Machine-learning estimates for materials that may not exist (not simulated directly):

Cs2CaV4O12 in #123
functional: ML-DFT-r2SCAN
remark: without LO-TO splitting
maximum zone-center phonon frequency (no LO-TO splitting): 1018 1/cm

Mg7Zn5SiO14 in #24
functional: ML-DFT-HSE06
electronic contribution to the dielectric constant: 3.20